| formula | symmetry | functional | result |
|---|---|---|---|
| SnRb$_{4}$GeTe$_{6}$(100) | P1 | ML-r2SCAN+rVV10 | E$_{vac}$ − E$_{VBM}$ 4.46 eV |
| E-type Ho$_{2}$Si$_{2}$O$_{7}$ | Pnma | ML-DFT (r2SCAN) | conduction-band effective mass 0.49 m_e |